Estimates, from a fitted model

Columns: ML-estimated out-of-plane lattice constant [Å]; ML-estimated formation energy [eV/atom]; ML-estimated bulk modulus [GPa]; ML-estimated total thermal conductivity [W/(m K)]
P2.7As0.3Pb5IO12 (P63/m) = 7.57 -1.92 51 0.94
Ge0.99Zr0.006Hf0.014Se (R3m) = 15.08 -0.32 35.3 1.23
tetragonal KY₂Nb₂Mn₂O₅ (P4/mmm, No. 123) = 11.90 -2.43 116 3.41
trigonal Na₃HoV₂O₈ (P-3m1, No. 164) = 6.48 -2.70 64 2.61
tetragonal SrZn₂Al₂ (I4/mmm, No. 139) = 11.68 -0.31 58 55
tetragonal Gd₅Fe₃ (I4/mcm, No. 140) = 7.25 -0.06 48.9 4.52
tetragonal Sr₂Ca₂As₂O (I4/mmm, No. 139) = 16.47 -1.88 57 1.49
tetragonal EuPPt₁.₅Ag₁.₅ (P4/nmm, No. 129) = 7.41 -0.74 97 10.0